cubic Ga2MnO8W [P213, No. 198] by ML-r²SCAN+U -> predicted band gap 2.43 eV
orthorhombic In2MgPt [Cmce, No. 64] by ML-r2SCAN -> predicted band gap 0.00 eV
orthorhombic NiO4Sr2 [Pnma, No. 62] by ML-r²SCAN+U -> predicted band gap 0.62 eV
monoclinic F12LiNi2PdSn2 [P21, No. 4] by ML-r²SCAN+U -> predicted band gap 0.99 eV
tetragonal FeGa2In15Sn3 [I4/mmm, No. 139] by ML-r2SCAN -> predicted band gap 0.00 eV
tetragonal Ag2AuSb [I4/mmm, No. 139] by ML-r2SCAN -> predicted band gap 0.00 eV
hexagonal CrIn2 [P6222, No. 180] by ML-r²SCANh -> predicted band gap 0.00 eV
rhombohedral Ga2HgS2 [R-3m, No. 166] by ML-r²SCAN+rVV10 -> predicted band gap 1.60 eV